Values estimated by a neural network (not calculations)

- monoclinic Zn2SnGe2O8 [C2/c]: ML-HSE06 static εr 10.8
- orthorhombic CoC2O4 [Cmmm]: ML-r2SCAN static εr 6.32
- Ca12Co7ScO24 [C2]: ML-r2SCAN+U and HSE06 static εr 16.0
- K5Ce2W2Cl18 [Cm]: ML-r2SCAN+U+rVV10 and HSE06 static εr 6.9
- orthorhombic RbH2AsO4 [Pmm2]: ML-r2SCAN static εr 5.53
- orthorhombic Cs2Pd3Se4 [Fmmm]: ML-r2SCAN and r2SCAN+rVV10 static εr 9.4
- monoclinic Hg2WO4 [C2/c]: ML-r2SCAN static εr 16.3
- orthorhombic Gd3ReO7 [Cmcm]: ML-HSE06 static εr 30.5
- tetragonal K2As3O8 [P4bm]: ML-r2SCAN+U and HSE06 static εr 7.5
- orthorhombic SrAuSnF7 [Ima2]: ML-r2SCAN and HSE06 static εr 7.2
- ZnFeF5·2H2O [Imma]: ML-r2SCAN+U and HSE06 static εr 7.6
- Cr2SnPbS6 [P3121]: ML-r2SCAN and r2SCAN+rVV10 static εr 21.3